Machine-learning estimates, not calculations

Formula & Symmetry & System & Method & Remark & Result \\
\hline
monoclinic HfO2 & P21/c & substitutional Al on the Hf site paired with a single O interstitial at nearest-neighbour distance & estimated HSE06 & - & binding energy (positive if they attract) (between neutral defects) 1.27 eV \\
beta-Si3N4 & - & As on N's site next to interstitial Fe & ML-HSE06 & shallow levels aren't counted & +1/0 thermodynamic level (from VBM) 3.16 eV \\
3C-SiC & - & B_Si-F_i complex & ML-predicted HSE06 & - & complex binding energy with E_F at the conduction band's bottom -0.52 eV \\
α-Al2O3 & - & nearest-neighbour pair of a single Sn atom replacing Al and Sn on the Al sublattice & ML-HSE06 & - & reaction energy gain for Sn_Al(+1) + Sn_Al(+1) → Sn_Al–Sn_Al(+2) -0.47 eV \\
monoclinic ZrO2 & - & Li_Zr-Nb_Zr complex & ML-predicted HSE06 & - & complex binding energy with E_F at the conduction band's bottom -0.47 eV \\
wurtzite GaN & - & Cr interstitial next to a Na atom at an interstitial site & ML-HSE06 & shallow levels aren't counted & position of the +4/+3 level above the VBM 0.17 eV \\
zinc-blende AlAs & - & nearest-neighbor pair of substitutional Sc on the Al sublattice and Cl on the As site & ML-predicted HSE06 & - & binding energy (positive if they attract) (Fermi level at the valence band's top) 0.44 eV \\
C & Fd-3m & selenium at a carbon site beside cobalt on the carbon site & ML-HSE06 & - & energy released by the reaction Co_C(-1) + Se_C(+1) → Co_C–Se_C(0) 3.05 eV \\
HfSiO4 & I41/amd & mobile interstitial Co carrying total charge +3, zircon-type & estimated r2SCAN & - & migration energy 1.13 eV \\
wurtzite AlN & - & single P atom replacing Al adjacent to W on the Al sublattice & ML-HSE06 & shallow levels aren't counted & thermodynamic charge transition level (+3/+2) from the valence band 2.8 eV \\
α-quartz SiO2 & P3221 & interstitial Cu and Li at an interstitial site on neighbouring sites & ML-HSE06 & shallow levels aren't counted & +3/+2 transition level relative to the CBM (downward) 6.89 eV \\
silicon & - & complex of Pd at a Si site and Sn in place of one Si atom & estimated HSE06 & shallow levels aren't counted & E(0/-1) − E_VBM 0.97 eV \\
HfZrO4 & Pc & W on Hf's site next to interstitial Co, an ordered alloy & ML-HSE06 & - & binding energy for W_Hf(0) + Co_i(0) → W_Hf–Co_i(0) 0.51 eV \\
zinc-blende ZnS & - & nearest-neighbor pair of Li substituting for Zn and F on the S site & surrogate HSE06 & - & complex binding energy with E_F at mid-gap 1.11 eV \\
rutile SnO2 & - & Li_Sn-Zn_Sn complex & ML-HSE06 & - & neutral-state association energy 1.84 eV \\
orthorhombic Si2N2O & - & F-on-N substitution and Ta at a site normally held by Si on neighbouring sites & ML-predicted HSE06 & - & energy lowering upon pairing, F_N(0) + Ta_Si(+1) → F_N–Ta_Si(+1) 1.21 eV \\
bixbyite In2O3 & - & Fe on the In sublattice adjacent to the Al-on-In substitution & ML-predicted HSE06 & shallow levels aren't counted & +2/+1 charge-state transition energy above the VBM 0.27 eV \\
β-Ga2O3 & - & interstitial Fe next to interstitial N & ML-predicted HSE06 & shallow levels aren't counted & location of ε(+1/0) above the valence band edge 2.98 eV \\